Machine-learning estimates, not calculations

[surrogate DFT-HSE06] ferroelectric orthorhombic hafnium oxide, W incorporated on the Hf sublattice neighboring Ti incorporated on the Hf sublattice: binding energy (positive if they attract) (Ti_Hf(-1) + W_Hf(-3) → Ti_Hf–W_Hf(-4)) = -0.12 eV
[ML-DFT-HSE06] rutile tin dioxide [P42/mnm, no. 136], interstitial Fe neighboring Ga incorporated on the Sn sublattice: binding energy (positive if they attract) (Fermi level at the valence band's top) = 0.99 eV
[ML-predicted DFT-HSE06] 4H-silicon carbide, In incorporated on the Si sublattice neighboring Ge incorporated on the Si sublattice: binding energy (positive if they attract) (Ge_Si(0) + In_Si(-1) → Ge_Si–In_Si(-1)) = -0.1 eV
[surrogate DFT-HSE06] 2H-tungsten disulfide [P63/mmc, no. 194], interstitial Li neighboring interstitial F: binding energy (positive if they attract) (F_i(-1) + Li_i(+1) → F_i–Li_i(0)) = 0.65 eV
[estimated DFT-HSE06] MgO [Fm-3m], C on O's site next to interstitial vanadium (V, which isn't a vacancy): binding energy (positive if they attract) (C_O(-1) + vanadium_i(+2) → C_O–vanadium_i(+1)) = 3.05 eV
[ML-predicted DFT-HSE06] silicon, interstitial Fe neighboring a S substitutional: binding energy (positive if they attract) (between neutral defects) = 0.96 eV
[ML-predicted DFT-HSE06] monoclinic zirconia, In incorporated on the Zr sublattice neighboring Ca incorporated on the Zr sublattice: binding energy (positive if they attract) (Fermi level at mid-gap) = -0.27 eV
[ML-DFT-HSE06] gallium arsenide, Sn incorporated on the Ga sublattice neighboring Se incorporated on the As sublattice: binding energy (positive if they attract) (Fermi level at the conduction band's bottom) = 0.16 eV
[ML-predicted DFT-HSE06] aluminum nitride, P incorporated on the Al sublattice neighboring K incorporated on the Al sublattice: binding energy (positive if they attract) (Fermi level at the conduction band's bottom) = -0.42 eV
[surrogate DFT-HSE06] monoclinic gallium oxide, interstitial Na neighboring Mg incorporated on the Ga sublattice: binding energy (positive if they attract) (Fermi level at the host's own trapped hole's level) = 0.12 eV
[ML-predicted DFT-HSE06] α-alumina, W incorporated on the Al sublattice neighboring Ge incorporated on the Al sublattice: binding energy (positive if they attract) (Ge_Al(-2) + W_Al(-2) → Ge_Al–W_Al(-4)) = 0.03 eV
[estimated DFT-HSE06] ordered Hf0.5Zr0.5O2 [Pc, no. 7], Lu incorporated on the Zr sublattice neighboring B incorporated on the Hf sublattice, an ordered alloy: binding energy (positive if they attract) (B_Hf(+1) + Lu_Zr(-1) → B_Hf–Lu_Zr(0)) = 1.18 eV
[surrogate DFT-HSE06] zincblende Si0.5Ge0.5, interstitial K neighboring interstitial C, an ordered alloy: binding energy (positive if they attract) (between neutral defects) = 1.13 eV
[ML-DFT-HSE06] rutile germanium dioxide [P42/mnm, no. 136], P incorporated on the Ge sublattice neighboring Ga incorporated on the Ge sublattice: binding energy (positive if they attract) (Fermi level at mid-gap) = 0.55 eV
[ML-DFT-HSE06] wurtzite ZnO [P63mc], Ta on Zn's site next to interstitial H: binding energy (positive if they attract) (Ta_Zn(+1) + H_i(+1) + 2 e⁻ → Ta_Zn–H_i(0)) = -0.3 eV
[estimated DFT-HSE06] α-quartz silica, Zr incorporated on the Si sublattice neighboring Te incorporated on the O sublattice: binding energy (positive if they attract) (Te_O(+2) + Zr_Si(0) + h⁺ → Te_O–Zr_Si(+3)) = 2.77 eV
[surrogate DFT-HSE06] indium phosphide, interstitial K neighboring interstitial F: binding energy (positive if they attract) (F_i(-1) + K_i(+1) → F_i–K_i(0)) = 0.58 eV
[ML-estimated DFT-HSE06] gallium nitride, Ti incorporated on the Ga sublattice neighboring Be incorporated on the Ga sublattice: binding energy (positive if they attract) (Be_Ga(-1) + Ti_Ga(+1) → Be_Ga–Ti_Ga(0)) = 0.58 eV
[surrogate DFT-HSE06] aluminum arsenide, Zr incorporated on the Al sublattice neighboring Te incorporated on the As sublattice: binding energy (positive if they attract) (Fermi level at the valence band's top) = -0.31 eV
[estimated DFT-HSE06] IGZO [P2/m, no. 10], Mg incorporated on the Zn sublattice neighboring As incorporated on the O sublattice, an ordered alloy: binding energy (positive if they attract) (As_O(0) + Mg_Zn(0) → As_O–Mg_Zn(0)) = -0.15 eV
[ML-predicted DFT-HSE06] bixbyite indium oxide [Ia-3, no. 206], interstitial N neighboring Zr incorporated on the In sublattice: binding energy (positive if they attract) (Fermi level at the host's own trapped hole's level) = -0.85 eV
[ML-DFT-HSE06] beta-silicon nitride, Ti incorporated on the Si sublattice neighboring Ti incorporated on the Si sublattice: binding energy (positive if they attract) (Ti_Si(-1) + Ti_Si(-1) → Ti_Si–Ti_Si(-2)) = -0.24 eV
[ML-predicted DFT-HSE06] diamond-cubic Ge [Fd-3m], interstitial C next to interstitial Cu: binding energy (positive if they attract) (C_i(0) + Cu_i(+1) → C_i–Cu_i(+1)) = 0.65 eV
[ML-DFT-HSE06] CuAu-I ordered InGaAs2 [P-4m2], Na on In's site next to Sn on In's site, an ordered alloy: binding energy (positive if they attract) (Na_In(-2) + Sn_In(+1) → Na_In–Sn_In(-1)) = 0.54 eV
[ML-estimated DFT-HSE06] molybdenite (molybdenum disulfide) [P63/mmc, no. 194], Re incorporated on the Mo sublattice neighboring La incorporated on the Mo sublattice: binding energy (positive if they attract) (La_Mo(-1) + Re_Mo(0) → La_Mo–Re_Mo(-1)) = 0.11 eV
[ML-DFT-HSE06] α-SnO [P4/nmm], Na on Sn's site next to Sc on Sn's site: binding energy (positive if they attract) (Na_Sn(-1) + Sc_Sn(+1) → Na_Sn–Sc_Sn(0)) = 0.31 eV
[ML-estimated DFT-HSE06] ZnTe [F-43m], C on Te's site next to Nb on Zn's site: binding energy (positive if they attract) (C_Te(-2) + Nb_Zn(+1) → C_Te–Nb_Zn(-1)) = 1.05 eV
[ML-DFT-HSE06] zinc selenide, Te incorporated on the Se sublattice neighboring C incorporated on the Se sublattice: binding energy (positive if they attract) (between neutral defects) = 0.66 eV
[surrogate DFT-HSE06] 2H-tungsten diselenide, missing Se atom neighboring Cu incorporated on the W sublattice: binding energy (positive if they attract) (between neutral defects) = 1.24 eV
[ML-DFT-HSE06] h-boron nitride [P63/mmc, no. 194], Sr incorporated on the B sublattice neighboring a N antisite on the B site: binding energy (positive if they attract) (N_B(+1) + Sr_B(0) → N_B–Sr_B(+1)) = 2.46 eV
[ML-predicted DFT-HSE06] hexagonal La2O3 [P-3m1], interstitial H next to interstitial Li: binding energy (positive if they attract) (H_i(+1) + Li_i(+1) → H_i–Li_i(+2)) = 0.05 eV
[ML-predicted DFT-HSE06] rhombohedral lanthanum aluminate [R-3c, no. 167], Y incorporated on the La sublattice neighboring Cd incorporated on the La sublattice: binding energy (positive if they attract) (Cd_La(0) + Y_La(0) → Cd_La–Y_La(0)) = 0.05 eV